Estimated by a model fitted to DFT

estimated HSE06 run on alpha-aluminum oxide, Mn–Cu complex (MnAl–CuAl) finished: E_bind for Cu_Al[0] + Mn_Al[+] -> (Cu_Al-Mn_Al)[+] (positive means attraction) = 0.7 eV
estimated HSE06 run on baddeleyite-type hafnia, Sc–Na complex (ScHf–NaHf) (remark: shallow levels aren't counted) finished: (0/−) level relative to the valence band maximum = 0.88 eV